| crystal | space group | method | CBM effective mass [m_0] |
|---|---|---|---|
| Sr2BiTaO6 | Fm-3m | ML-DFT-r2SCAN | 0.6 |
| monoclinic NaInO3 | Cm | ML-r²SCAN+rVV10 | 0.6 |
| monoclinic Li4HgP2 | Cc | ML-r²SCAN+rVV10 | 0.3 |
| tetragonal Sr3ZrNb4O15 | P4bm | ML-DFT-r2SCAN | 1.0 |